Learned estimates of DFT results (not calculations):

[ML-HSE] In7AlS12 (C2/c): clamped-ion dielectric permittivity ε(∞) = 6.66
[ML-r²SCAN+U and HSE06] triclinic As2BaCoF17Sc (#2): clamped-ion dielectric permittivity ε(∞) = 2.13
[ML-r²SCAN] triclinic O2Rb2Zn (#2): r2SCAN high-frequency relative permittivity = 3.07
[ML-r²SCAN and HSE06] orthorhombic CdCu2GeS2Se2 (#31): clamped-ion dielectric permittivity ε(∞) = 7.36
[ML-r²SCAN+U and HSE06] tetragonal Mo2O9Se (#114): clamped-ion dielectric permittivity ε(∞) = 3.97
[ML-HSE] monoclinic NaPt2S3 (#6): clamped-ion dielectric permittivity ε(∞) = 8.1
[ML-r²SCAN] RuAsTe (P21/c): clamped-ion dielectric permittivity ε(∞) = 18.6
[ML-r²SCAN] trigonal AgAs2ScZn (#156): r2SCAN high-frequency relative permittivity = 17.7
[ML-HSE] ZrBr2·6H2O (P321): clamped-ion dielectric permittivity ε(∞) = 2.71
[ML-r²SCAN+U and HSE06] tetragonal Ca6MoO8 (#139): clamped-ion dielectric permittivity ε(∞) = 3.55
[ML-HSE06, on the structure from r²SCAN] Sn5O(PO4)6 (R-3): ε∞ (HSE06) = 2.62
[ML-r²SCAN] RuSe2 (Pa-3): r2SCAN high-frequency relative permittivity = 16.0
[ML-r²SCANh] monoclinic Hf3NiO18Pb2W3 (#6): clamped-ion dielectric permittivity ε(∞) = 4.74
[ML-r²SCAN] rhombohedral As2CdK6S (#166): r2SCAN high-frequency relative permittivity = 4.32
[ML-HSE] monoclinic Ag2F8Zn3 (#12): clamped-ion dielectric permittivity ε(∞) = 2.33
[ML-r²SCAN] tetragonal AlAu2GaSe4 (#82): clamped-ion dielectric permittivity ε(∞) = 9.8
[ML-r²SCAN and r²SCAN+rVV10] orthorhombic K3NbSe4 (#62): clamped-ion dielectric permittivity ε(∞) = 4.31
[ML-r²SCAN] cubic Co4Se8Sn (#216): r2SCAN high-frequency relative permittivity = 17.4
[ML-HSE] Cs3VSe3S (R3m): clamped-ion dielectric permittivity ε(∞) = 3.78
[ML-r²SCAN] rhombohedral F6NiPt (#148): clamped-ion dielectric permittivity ε(∞) = 3.20
[ML-HSE] monoclinic CoF12HMnPtSn (#9): clamped-ion dielectric permittivity ε(∞) = 2.42
[ML-r²SCAN] orthorhombic O4RaSe (#62): r2SCAN high-frequency relative permittivity = 2.83
[ML-HSE] SrAuSe (P21/c): clamped-ion dielectric permittivity ε(∞) = 8.6
[ML-r²SCAN+rVV10 and PBEsol+U] CrGaAsS5N (C2): clamped-ion dielectric permittivity ε(∞) = 8.01
[ML-HSE] monoclinic BaOH·H2O (#14): clamped-ion dielectric permittivity ε(∞) = 2.79
[ML-B3LYP] Zr2SnO5 (Pmmn): clamped-ion dielectric permittivity ε(∞) = 4.62
[ML-HSE] rhombohedral Bi2MnNiO6 (#146): clamped-ion dielectric permittivity ε(∞) = 7.11
[ML-HSE] hexagonal Ca4I6O (#186): clamped-ion dielectric permittivity ε(∞) = 4.04
[ML-HSE06, on the structure from r²SCAN] LaCu2InO5 (P21/m): clamped-ion dielectric permittivity ε(∞) = 4.67
[ML-r²SCANh] monoclinic HgP (#12): clamped-ion dielectric permittivity ε(∞) = 12.5
[ML-r²SCAN] orthorhombic Au2Se4SnSr (#20): clamped-ion dielectric permittivity ε(∞) = 7.88
[ML-r²SCANh] orthorhombic Ca2S4Sn (#29): clamped-ion dielectric permittivity ε(∞) = 5.06